{"compound": "ScBe13", "space_group": "Fm-3c", "system": "(100) surface", "method": "ML-LDA", "work function [eV]": 4.30}
{"compound": "Pbcn V2C(111) on P63/mmc NbSe2(0001)", "method": "ML-r2SCAN+rVV10", "remark": "this method failed a lab check", "work of separation [J/m²]": 2.58}